# Properties predicted by machine learning for real and hypothetical materials (not calculations)

compound  space group  theory  m$_h$ [m_0]
RbEu$_2$F$_7$  Cmmm  ML-DFT-r2SCAN  18.8
Cs$_2$GdZrZnF$_{11}$  P6$_3$mc  ML-DFT-r2SCAN  23.3
Ga2SnSiS6  Fdd2  ML-r²SCAN+rVV10  2.56
CsCrSe  P4/nmm  ML-r²SCAN+rVV10  1.68